Estimated by a model fitted to DFT

Compound  Space group  Case  Method  Result
4H-silicon carbide  -  Si-site Mg neighboring interstitial F  ML-HSE06  pair binding energy for Mg_Si²⁻ + Fᵢ¹⁻ -> (Mg_Si-Fᵢ)³⁻ (energy cost of separating the pair) -0.52 eV
zincblende gallium arsenide  F-43m  Ga-site Cu neighboring Ga-site Ti  surrogate HSE06  pair binding energy for neutral defects (energy cost of separating the pair) 0.88 eV